Approximate values from a learned model (not simulated directly)

(100) LiAl(CN2)2 surface (P42/nnm, tetragonal) / ML-r²SCAN / predicted gap at face 3.62 eV
(101) BaZnF4 surface (I41/a, tetragonal) / ML-r²SCAN / predicted gap at face 5.56 eV
(001) Ba3AlInH3Br6F3 surface (P-1, triclinic) / ML-r²SCAN / predicted gap at face 3.86 eV
(210) YN surface (Fm-3m, cubic) / ML-r²SCAN / predicted gap at face 0.52 eV
(010) NaCu(SeO4)F surface (C2/c, monoclinic) / ML-r²SCAN / predicted gap at face 1.25 eV
Na3Li3CrFeF12 (Pna21), (110) surface / ML-r2SCAN+U / predicted gap at face 2.00 eV
(001) AgCs2TaS4 surface (P-42m, tetragonal) / ML-r²SCAN / predicted gap at face 2.80 eV
(001) MgBe2F6 surface (C2/m, monoclinic) / ML-r2SCAN+rVV10 / predicted gap at face 7.44 eV
(110) CuCrHfS4 surface (Imma, orthorhombic) / ML-r²SCAN / predicted gap at face 0.41 eV
(11-1) Na2MoTe4O12 surface (C2/c, monoclinic) / ML-r²SCAN / predicted gap at face 2.94 eV
(110) Ga2GeSe surface (I-42d, tetragonal) / ML-r²SCAN / predicted gap at face 0.79 eV
(001) CuO2 surface (P21/c, monoclinic) / ML-r²SCAN / predicted gap at face 0.07 eV
(010) LaGaTeSe2 surface (Pca21, orthorhombic) / ML-r²SCAN / predicted gap at face 1.15 eV
(001) Ba3Hf2O7 surface (I4/mmm, tetragonal) / ML-r2SCAN+U / predicted gap at face 3.62 eV
(010) CaAgCuCl4 surface (Cm, monoclinic) / ML-r²SCAN / predicted gap at face 2.06 eV
(011) MgBaO2 surface (Pmc21, orthorhombic) / ML-r²SCAN / predicted gap at face 2.80 eV
TlPbO2Br (P21/m), (001) surface / ML-r²SCAN / predicted gap at face 1.26 eV
(0001) Mg3Ta6Se11 surface (P-3m1, trigonal) / ML-r²SCAN / predicted gap at face 0.00 eV
(10-2) SrGaO3 surface (P21/c, monoclinic) / ML-r²SCAN / predicted gap at face 2.68 eV
(101) Rb2ZnI4 surface (P21/m, monoclinic) / ML-r2SCAN+rVV10 / predicted gap at face 3.52 eV
Sr6YMn(ScO3)6 (P-1), (3-10) surface / ML-r2SCAN+U / predicted gap at face 1.11 eV
(010) BaGeO2 surface (P21/c, monoclinic) / ML-r²SCAN / predicted gap at face 2.21 eV
Zn5Si2Ge3As5P5 (P-1), (001) surface / ML-r²SCAN / predicted gap at face 0.87 eV
(100) TbCuOS surface (P4/nmm, tetragonal) / ML-r²SCAN (remark: 4f levels left out) / predicted gap at face 1.58 eV